Approximate values from a learned model for possibly hypothetical materials

When amorphous Si92Al8 oxide is calculated with ML-r2SCAN with HSE06's shift (remark: a learned potential made the glass; this method failed a lab check), the predicted Tauc gap is 7.6 eV.
We ran ML-r2SCAN with HSE06's shift on a-Ga₃₁As₂₃Sb₆Se₄₀ (remark: a learned potential made the glass; this method failed a lab check) and found that its predicted Tauc gap is 1.2 eV.
When amorphous 92SiO₂–4GeO₂–4ZnO (mol%) is calculated with ML-r2SCAN with HSE06's shift (remark: a learned potential made the glass; this method failed a lab check), the predicted Tauc gap is 6.6 eV.
We ran ML-r2SCAN with HSE06's shift on a-Si₀.₅₈B₀.₂₃Ba₀.₁₉O₀.₉₁₉N₀.₅₁₇ (remark: a learned potential made the glass; this method failed a lab check) and found that its predicted Tauc gap is 5.1 eV.
We ran ML-r2SCAN with HSE06's shift on a-Si₀.₇₈Zr₀.₂₂ON₀.₆₆₇ (remark: a learned potential made the glass; this method failed a lab check) and found that its predicted Tauc gap is 3.9 eV.
When amorphous Si66Zr19La15 oxynitride with 38% N is calculated with ML-r2SCAN with HSE06's shift (remark: a learned potential made the glass; this method failed a lab check), the predicted Tauc gap is 4.0 eV.
We ran ML-r2SCAN with HSE06's shift on amorphous Hf63Lu25Al8W4 oxide (remark: a learned potential made the glass; this method failed a lab check) and found that its predicted Tauc gap is 4.7 eV.
When a-Si₉Te₉₁ is calculated with ML-r2SCAN with HSE06's shift (remark: a learned potential made the glass; this method failed a lab check), the predicted Tauc gap is 0.6 eV.
When amorphous Si76Co24 oxynitride with 56% N is calculated with ML-r2SCAN with HSE06's shift (remark: a learned potential made the glass; this method failed a lab check), the predicted Tauc gap is 3.8 eV.
We ran ML-r2SCAN with HSE06's shift on amorphous Hf64Al21Ta15 oxide (remark: a learned potential made the glass; this method failed a lab check) and found that its predicted Tauc gap is 5.1 eV.
When amorphous Sn47Bi19Si17Ga17 oxide is calculated with ML-r2SCAN with HSE06's shift (remark: a learned potential made the glass; this method failed a lab check), the predicted Tauc gap is 3.3 eV.
We ran ML-r2SCAN with HSE06's shift on a-Si₀.₇Ga₀.₃O₀.₇₄N₀.₇₄ (remark: a learned potential made the glass; this method failed a lab check) and found that its predicted Tauc gap is 4.3 eV.